Within ML-DFT-r2SCAN, CaSrAg2Se2F2 (P4mm, #99) is found to have an IR intensity of the most intense mode of 699 km/mol.
C2O3 (P212121) was studied in ML-r2SCAN+rVV10 and r2SCAN, where its IR intensity of the most intense mode equals 1052 km/mol.
LiAsTeO6 (P-31c, #163) was studied in ML-DFT-r2SCAN, where its IR intensity of the most intense mode equals 2179 km/mol.
MnRuF6 (R-3, #148) was studied in ML-r2SCAN and HSE06, where its IR intensity of the most intense mode equals 1278 km/mol.
Within ML-r2SCAN+rVV10 and r2SCAN, Mg2Zn2CdB18S8 (I-4m2, #119) is found to have an IR intensity of the most intense mode of 1956 km/mol.
Within ML-DFT-r2SCAN, Nb11In3Sn4O36 (Pmmm, #47) is found to have an IR intensity of the most intense mode of 6673 km/mol.
Sr2SnTiO6 (P4mm, #99) was studied in ML-DFT-r2SCAN, where its IR intensity of the most intense mode equals 3233 km/mol.
Within ML-DFT-r2SCAN, Na2GaF5 (P212121) is found to have an IR intensity of the most intense mode of 175 km/mol.
Ba2Ra3Ti10O25 (P-1) was studied in ML-DFT-r2SCAN, where its IR intensity of the most intense mode equals 5339 km/mol.
Rb2NaInAs2 (Ibam) was studied in ML-r2SCAN+rVV10 and r2SCAN, where its IR intensity of the most intense mode equals 313 km/mol.
Within ML-DFT-r2SCAN, RaPtTeO6 (P312) is found to have an IR intensity of the most intense mode of 2535 km/mol.
Within ML-DFT-r2SCAN, BaGd2ZnO5 (I4/mcm, #140) is found to have an IR intensity of the most intense mode of 1768 km/mol.
Within ML-r2SCAN+rVV10 and r2SCAN, Na2MgGeTe4 (I-42m, #121) is found to have an IR intensity of the most intense mode of 498 km/mol.
GaNdO3 (R-3, #148) was studied in ML-DFT-r2SCAN, where its IR intensity of the most intense mode equals 1385 km/mol.
Ge4P6N12Te (I-43m, #217) was studied in ML-DFT-r2SCAN, where its IR intensity of the most intense mode equals 13139 km/mol.
RaYInO4 (P21/c, #14) was studied in ML-DFT-r2SCAN, where its IR intensity of the most intense mode equals 864 km/mol.